Estimated by a model fitted to DFT

At the estimated r2SCAN+rVV10 level, I41/amd Sn(100) on Fm-3m Ca(100) shows an ideal work of separation of 1.63 J/m^2.
At the estimated r2SCAN+rVV10 level, an I4/mcm W2B(101)/Fd-3m ZrMo2(111) junction shows an ideal work of separation of 5.66 J/m^2.